an ML model of a dielectric-dependent hybrid+SOC gives BaxPb1−xHfO3 (x = 0.5)/Ba0.5Pb0.5Hf0.5Ti0.5O3 (substrate: Sr0.5Pb0.5HfO3(001)) (remark: this method failed a lab check) a VBO (Ba0.5Pb0.5HfO3 relative to Ba0.5Pb0.5Hf0.5Ti0.5O3) of 0.02 eV. an ML model of a dielectric-dependent hybrid+SOC predicts that PbTiO3/PbSnxTi1−xO3 (x = 0.75) (substrate: SrTiO3(001)) (remark: this method failed a lab check) has a VBO (PbTiO3 relative to PbSn0.75Ti0.25O3) of 0.41 eV. an ML model of a dielectric-dependent hybrid+SOC predicts that La0.5Y0.5Al0.5Sc0.5O3/BaxCa1−xTiO3 (x = 0.5) (substrate: Ba0.5Sr0.5TiO3(001)) (remark: this method failed a lab check) has a VBO (La0.5Y0.5Al0.5Sc0.5O3 relative to Ba0.5Ca0.5TiO3) of -0.29 eV. an ML model of a dielectric-dependent hybrid+SOC predicts that PbSnxTi1−xO3 (x = 0.5)/LaScO3 (substrate: CaHf0.75Ti0.25O3(001)) (remark: this method failed a lab check) has a VBO (PbSn0.5Ti0.5O3 relative to LaScO3) of 0.78 eV. an ML model of a dielectric-dependent hybrid+SOC predicts that PbZrxSn1−xO3 (x = 0.75)/BiAlxSc1−xO3 (x = 0.5) (substrate: Ba0.5Sr0.5ZrO3(001)) (remark: this method failed a lab check) has a VBO (PbZr0.75Sn0.25O3 relative to BiAl0.5Sc0.5O3) of 0.11 eV. an ML model of a dielectric-dependent hybrid+SOC predicts that β-(AlxIn1−x)2O3 (x = 0.75)/β-(AlxGa1−x)2O3 (x = 0.75) (substrate: β-Ga2O3(010)) (remark: this method failed a lab check) has a VBO (β-Al1.5In0.5O3 relative to β-Al1.5Ga0.5O3) of -0.12 eV. an ML model of a dielectric-dependent hybrid+SOC predicts that β-FeGaS3/β-(AlxGa1−x)2O3 (x = 0.25) (substrate: β-Al0.5Ga1.5O3(−201)) (remark: this method failed a lab check) has a VBO (β-FeGaS3 relative to β-Al0.5Ga1.5O3) of 0.25 eV. an ML model of a dielectric-dependent hybrid+SOC predicts that BaxCa1−xHfO3 (x = 0.5)/CaZrO3 (substrate: KTa0.25Nb0.75O3(001)) (remark: this method failed a lab check) has a VBO (Ba0.5Ca0.5HfO3 relative to CaZrO3) of -0.03 eV.